Estimated by a model fitted to DFT

compound & theory & remark & interface separation energy [J/m²] \\
\hline
CuAl$_{2}$(101) on VB$_{2}$(10-12) & estimated r²SCAN+rVV10 & - & 3.3 \\
Pnma BaH2(001) on Fd-3m Ge(111) & estimated r²SCAN+rVV10 & - & 1.34 \\
NbAu$_{2}$(11-20) on cubic CdSe(100) & estimated r²SCAN+rVV10 & this method failed a lab check: work of separation & 2.02 \\
WSi$_{2}$(001) on Fe(110) & estimated r²SCAN+rVV10 & - & 4.2 \\